Rb3Ba2UO6 [C2/m]
functional: ML-r2SCAN+U
distance to the next valence band of its spin: 1.569 eV

Lu2FePdO6 [C2/m, no. 12]
functional: ML-r2SCAN+U
distance to the next valence band of its spin: 0.627 eV

CrSbO(PO3) [Pnma]
functional: ML-r2SCAN+U
distance to the next valence band of its spin: 0.001 eV

Tl2MnGeCl6 [R-3, no. 148]
functional: ML-r2SCAN+U+rVV10
distance to the next valence band of its spin: 0.280 eV

Ca2RhVO6 [P21/c]
functional: ML-r2SCAN+U
distance to the next valence band of its spin: 0.000 eV

HgCrSeO6 [C2]
functional: ML-r2SCAN meta-GGA
distance to the next valence band of its spin: 0.140 eV

La3Gd3Ti2O12 [P-1]
functional: ML-r2SCAN+U
distance to the next valence band of its spin: 0.010 eV

YVS3 [Pnma, no. 62]
functional: ML-r2SCAN meta-GGA
distance to the next valence band of its spin: 0.005 eV